Machine-learning estimates (not first-principles results)

Calculations on monoclinic Ba3LiSn3 (C2/m) with ML-r²SCAN+rVV10 yield an elastic shear modulus of 19 GPa.
Calculations on the point defect Vac(Ca)^{×} in cubic calcium hexaboride (Pm-3m) (Ca-rich) with ML-r2SCAN yield a formation enthalpy of 4.3 eV.
Calculations on hexagonal Hf6RePb2 (P-62m) with ML-r2SCAN yield an electrical resistivity at 300 K of 94 μΩ-cm.
With ML-G0W0 with spin-orbit coupling, we obtain for orthorhombic Sr4Bi2S (Cmce) a predicted electronic band gap of 1.2 eV.
Calculations on In0.4375Ga0.5625As/InSb on GaSb(001) with ML-HSE06 with spin–orbit coupling (remark: this method failed a lab check) yield a conduction band offset of the second layer with respect to the first layer of 0.7 eV.
With ML-HSE06 with spin–orbit coupling, we obtain for the In0.125Al0.1875Ga0.6875As0.1875Sb0.8125/ZnTe interface, coherently strained to (001)-oriented CdS0.625Te0.375 (remark: this method failed a lab check) a conduction band offset of the second layer with respect to the first layer of 0.7 eV.
With ML-RPBE, we obtain for the (001) surface plane of tetragonal HfTi3N (P4/mmm) a RPBE-calculated adsorption energy E_ads for OH of -2.0 eV.
Calculations on Ni vacancy in NiO (Fm-3m) with ML-PBE0 (remark: further charges may be stable) yield an ε(0/+1) − E_v of 0.4 eV.
Calculations on C18H15ISn (P-1) with ML-HSE06 yield a predicted electronic band gap of 3.6 eV.
With ML-r2SCAN, we obtain for monoclinic Sr2GeS8O28 (P21/c) a clamped-ion permittivity ε_∞ computed with the r2SCAN functional of 2.4.
Calculations on a TiPt3/AlGaAs2 (001) stack with ML-r²SCAN with HSE06 band edges (remark: this method failed a lab check) yield an n-type Schottky barrier of 0.9 eV.
With ML-r2SCAN, we obtain for melt-quenched amorphous W0.5Sn0.33Ba0.17O2.33 (remark: a learned potential made the glass) a DC dielectric constant of 11.